# Values estimated by a neural network for materials that may not exist (not first-principles results)

- amorphous Ta0.8Nd0.2Te2.3 on monolayer MoSe2: ML-r²SCAN with hybrid band edges (remark: a learned potential made the glass; this method failed a lab check; 4f levels left out) ΔEc (Ta0.8Nd0.2Te2.3 relative to MoSe2) 1.03 eV
- a-Ta0.7Ca0.3O2.05 on a 3C-SiC substrate: ML-r²SCAN with hybrid band edges (remark: a learned potential made the glass; this method failed a lab check) ΔEc (Ta0.7Ca0.3O2.05 relative to 3C-SiC) 1.89 eV
- amorphous Hf0.6Ta0.4O1.34N0.57 on GaN: ML-r²SCAN with hybrid band edges (remark: a learned potential made the glass; this method failed a lab check) ΔEc (Hf0.6Ta0.4O1.34N0.57 relative to GaN) 0.77 eV
- a-Sc0.6Sn0.4O1.7 on a gallium nitride substrate: ML-r²SCAN with hybrid band edges (remark: a learned potential made the glass; this method failed a lab check) ΔEc (Sc0.6Sn0.4O1.7 relative to GaN) 0.29 eV
- a-Ca0.7Al0.3O1.15 on a gallium nitride substrate: ML-r²SCAN with hybrid band edges (remark: a learned potential made the glass; this method failed a lab check) ΔEc (Ca0.7Al0.3O1.15 relative to GaN) 1.54 eV
- a-SiO1.71N0.19 on a SiGe3 substrate: ML-r²SCAN with hybrid band edges (remark: a learned potential made the glass; this method failed a lab check) ΔEc (Si1O1.71N0.19 relative to SiGe3) 3.78 eV
- a-Tm0.8Hf0.2O1.37N0.15 on a gallium nitride substrate: ML-r²SCAN with hybrid band edges (remark: a learned potential made the glass; this method failed a lab check; 4f levels left out) ΔEc (Tm0.8Hf0.2O1.37N0.15 relative to GaN) 1.45 eV
- amorphous Ta0.8Sc0.2O2.3 on GaN: ML-r²SCAN with hybrid band edges (remark: a learned potential made the glass; this method failed a lab check) ΔEc (Ta0.8Sc0.2O2.3 relative to GaN) 1.43 eV
- amorphous B0.5Ti0.5O1.5N0.17 on 4H-SiC: ML-r²SCAN with hybrid band edges (remark: a learned potential made the glass; this method failed a lab check) ΔEc (B0.5Ti0.5O1.5N0.17 relative to 4H-SiC) 0.14 eV
- amorphous Zr0.7Al0.3O1.85 on monolayer MoTe2: ML-r²SCAN with hybrid band edges (remark: a learned potential made the glass; this method failed a lab check) ΔEc (Zr0.7Al0.3O1.85 relative to MoTe2) 1.44 eV
- amorphous Ca2B2O5 on 4H-SiC: ML-r²SCAN with hybrid band edges (remark: a learned potential made the glass; this method failed a lab check) ΔEc (Ca2B2O5 relative to 4H-SiC) 0.98 eV
- a-Be0.9Er0.1O1.05 on a single-layer molybdenum ditelluride substrate: ML-r²SCAN with hybrid band edges (remark: a learned potential made the glass; this method failed a lab check; 4f levels left out) ΔEc (Be0.9Er0.1O1.05 relative to MoTe2) 3.18 eV